Surrogate-model predictions

At the ML-predicted r2SCAN+rVV10 level, Fm-3m Pt(110) on R-3m PtCoO2(0001) shows a work of separation of 4.9 J/m². At the ML-predicted r2SCAN+rVV10 level, P6_3/mmc cadmium(0001)/P4/mbm potassium tetrafluoroaluminate (001) (remark: this method failed a lab check: work of separation) shows a work of separation of 0.2 J/m².